Estimates for ideal, clean interfaces

compound; method; remark; result
fluorite-type mercuric fluoride (110) on cubic zinc selenide (100); ML-predicted r2SCAN+rVV10; -; ideal work of separation (W_sep) 1.3 J/m^2
hexagonal tantalum diboride (0001) on rock-salt neodymium antimonide (100); ML-predicted r2SCAN+rVV10; -; ideal work of separation (W_sep) 2.4 J/m^2
AlB2-type yttrium disilicide (10-11) on cubic iron rhodium (111); ML-predicted r2SCAN+rVV10; -; ideal work of separation (W_sep) 3 J/m^2
corundum-type alumina(0001) with an AgMg(110) overlayer; ML-predicted r2SCAN+rVV10; this method failed a lab check: a work of adhesion's change between two substrates; separation work 1.1 J/m^2